Properties predicted by machine learning for real and hypothetical materials:

We ran ML-r2SCAN+rVV10 with HSE06 band edges on P-6m2 MoP(10-10) on F-43m HoAuSn(100) (remark: this method failed a lab check; 4f levels left out) and found that its electron barrier height is 0.2 eV.
When strontium hydride chloride (001) with a gadolinium antimonide (100) overlayer is calculated with ML-r2SCAN+rVV10 with HSE06 band edges (remark: this method failed a lab check; 4f levels left out), the electron barrier height is 1.7 eV.